Estimates, from a fitted model

ML-estimated fundamental gap [electron volts]
CsFO3PbTe 3.46
Al0.97B0.03P 2.42
GeMoO8Sm2 3.56
Zn0.4Ni1.6Te3O8 3.52
ScAsO3 4.31
Si0.25Ge0.75O2 (P4_2/mnm, no. 136) 5.45
CsSb2Se4 (P-1, no. 2) 1.42
Sn0.43Ca0.57Se 1.21
As2LiSe4Tl 1.54
AlP2O9 6.64
Ca3N5Tm3 1.99
EuO9W2Y 3.83
Ho2Li2O10Ti3 3.58
MoRb2Se4 (Pnma, no. 62) 1.76
O2SiSr2Te2 2.32
DyVN2O 1.71
Nd4Sn2.94Mo0.06S12 1.48
LuOBr0.55Cl0.45 5.73
AgGaMg2Se4 2.45
Mg2Ge0.51C0.49 0.91
BrInNa8O10Sn2 3.63
CsHgAs0.9P0.1S3 2.43
Al5Se7Tl 2.64
Cu2.25Ca0.75BrO0.396 2.23
Ce2LiS5Sb 1.45
Zn2Ag2AsP 0.59
CsEr2S5Tl3 2.19
Sr0.45Ca2.55AgO4 1.55
Ge2K2Se8Zn3 2.31
AgHgPS4 2.45
YH0.96O0.7F0.64 (Fm-3m, no. 225) 4.35
MgSiP0.05As1.95 1.87